Machine-learning estimates, not calculations

With ML-estimated r2SCAN+rVV10, we obtain for a SnTe(110) [Fm-3m]/SiC2N4(100) [Pn-3m] stack a work of separation per unit area of 0.67 J/m^2. With ML-estimated r2SCAN+rVV10, we obtain for an Y3Ge5(010) [Fdd2]/Pd(100) [Fm-3m] stack a work of separation per unit area of 3.52 J/m^2. Calculations on a BaTiO3(100) [P4mm]/K2SiF6(111) [Fm-3m] stack with ML-estimated r2SCAN+rVV10 yield a work of separation per unit area of 0.44 J/m^2. Calculations on a ZrRu(111) [Pm-3m]/SrPd5(10-10) [P6/mmm] stack with ML-estimated r2SCAN+rVV10 yield a work of separation per unit area of 4.14 J/m^2. With ML-estimated r2SCAN+rVV10, we obtain for a TaSb2(001) [C2/m]/In6S7(100) [P21/m] stack (remark: this method failed a lab check: work of separation) a work of separation per unit area of 1.85 J/m^2. Calculations on a LuNbO4(010) [C2/c]/YCuO2(10-10) [P63/mmc] stack with ML-estimated r2SCAN+rVV10 yield a work of separation per unit area of 1.29 J/m^2. Calculations on a Rh(100) [Fm-3m]/Ni3Sn4(100) [C2/m] stack with ML-estimated r2SCAN+rVV10 yield a work of separation per unit area of 3.54 J/m^2. Calculations on a FeP2(101) [Pnnm]/RuS2(100) [Pa-3] stack with ML-estimated r2SCAN+rVV10 yield a work of separation per unit area of 2.93 J/m^2. Calculations on F-43m TiCoSb(100) on P4/nmm LaCuOS(001) with ML-estimated r2SCAN+rVV10 yield a work of separation per unit area of 1.88 J/m^2. Calculations on a Li(100) [Im-3m]/Nb2C(100) [Pnma] stack with ML-estimated r2SCAN+rVV10 yield a work of separation per unit area of 2.25 J/m^2. With ML-estimated r2SCAN+rVV10, we obtain for an YCu5(11-21) [P6/mmm]/CoSn2(110) [I4/mcm] stack a work of separation per unit area of 2.48 J/m^2. With ML-estimated r2SCAN+rVV10, we obtain for P-3m1 HfS2(0001) on F-43m SiC(100) a work of separation per unit area of 1.39 J/m^2.